Estimated by a model fitted to DFT

Formula & Functional & Remark & Result \\
\hline
NdGa₂ (101̄1)/cubic HfO₂ (110) stack & ML-r2SCAN+rVV10 & this method failed a lab check: work of separation & ideal work of separation (W_sep) 1.46 J m⁻² \\
MgAu (100)/TaNi₃ (100) stack & ML-r2SCAN+rVV10 & - & ideal work of separation (W_sep) 2.99 J m⁻² \\
TaN (101̄0) [P6̄2m]/TbHg (100) stack & ML-r2SCAN+rVV10 & - & ideal work of separation (W_sep) 3.86 J m⁻² \\
Cd (0001)–V-terminated A15-type V₃Si (001) interface & ML-r2SCAN+rVV10 & this method has passed no lab check, and failed one on pairs that react & separation work 2.25 J m⁻² \\